Surrogate-model predictions

| formula | functional | remark | W_sep [J m-2] |
|---|---|---|---|
| Pm-3m SrHg(110) on Pnnm Pd2B(010) | ML-estimated r2SCAN+rVV10 | - | 2.26 |
| silver(100) (Fm-3m) deposited on YCu5(0001) (P6/mmm) | ML-estimated r2SCAN+rVV10 | - | 2.51 |
| Na3OCl(100) (Pm-3m) deposited on manganese dioxide (100) (P42/mnm) | ML-estimated r2SCAN+rVV10 | - | 1.45 |
| titanium nitride (100) (Fm-3m) deposited on Zr3Al3C5(0001) (P63/mmc) | ML-estimated r2SCAN+rVV10 | - | 1.83 |
| osmium(10-11) (P63/mmc) deposited on iridium(111) (Fm-3m) | ML-estimated r2SCAN+rVV10 | - | 6.23 |
| YMg(111) (Pm-3m) deposited on tantalum(110) (Im-3m) | ML-estimated r2SCAN+rVV10 | - | 2.5 |
| yttrium disilicide (10-11) (P6/mmm) deposited on Ru5Si3(110) (Pbam) | ML-estimated r2SCAN+rVV10 | - | 3.7 |
| tantalum diantimonide (10-1) (C2/m) deposited on titanium digermanide (111) (Fddd) | ML-estimated r2SCAN+rVV10 | - | 1.36 |
| SrPd5(11-21) (P6/mmm) deposited on LuPd(110) (Pm-3m) | ML-estimated r2SCAN+rVV10 | - | 3.23 |
| vanadium phosphide (10-10) (P63/mmc) deposited on cadmium tin arsenide (100) (I-42d) | ML-estimated r2SCAN+rVV10 | this method failed a lab check: work of separation | 1.15 |
| tin dioxide (101) (P42/mnm) deposited on niobium pentoxide (100) (C2/c) | ML-estimated r2SCAN+rVV10 | - | 3.04 |
| ScAuSn(110) (F-43m) deposited on magnesium aluminate (110) (Fd-3m) | ML-estimated r2SCAN+rVV10 | - | 1.25 |
| P6422 TaSi2(10-10) on R-3m NaInS2(10-14) | ML-estimated r2SCAN+rVV10 | this method failed a lab check: work of separation | 1.4 |
| I41md NbAs(103) on I4/mcm CsN3(110) | ML-estimated r2SCAN+rVV10 | this method failed a lab check: work of separation | 0.19 |
| zirconium disilicide (021) (Cmcm) deposited on PdHg(110) (P4/mmm) | ML-estimated r2SCAN+rVV10 | - | 2.31 |
| Nb3Al2C(100) (P4132) deposited on calcium molybdate (112) (I41/a) | ML-estimated r2SCAN+rVV10 | this method failed a lab check: work of separation | 1.76 |
| Mo5Ge3(101) (I4/mcm) deposited on lithium(110) (Im-3m) | ML-estimated r2SCAN+rVV10 | - | 2.17 |
| Fm-3m ZrC(100) on I4/mcm Nb5Ge3(110) | ML-estimated r2SCAN+rVV10 | - | 2.89 |
| ScPd3(111) (Pm-3m) deposited on Ba2PCl(0001) (R-3m) | ML-estimated r2SCAN+rVV10 | this method failed a lab check: work of separation | 0.83 |
| Pm-3m NdZn(100) on Fd-3m LiGa(111) | ML-estimated r2SCAN+rVV10 | - | 1.76 |
| lead fluoride (111) (Fm-3m) deposited on RbLaO2(0001) (R-3m) | ML-estimated r2SCAN+rVV10 | - | 0.22 |
| tantalum ditelluride (20-1) (C2/m) deposited on Ba3SnO(111) (Pm-3m) | ML-estimated r2SCAN+rVV10 | - | 1.46 |
| molybdenum(100) (Im-3m) deposited on TaRu(110) (P4/mmm) | ML-estimated r2SCAN+rVV10 | - | 5.31 |
| calcium stannate (010) (Pnma) deposited on silver chloride (100) (Fm-3m) | ML-estimated r2SCAN+rVV10 | - | 1.23 |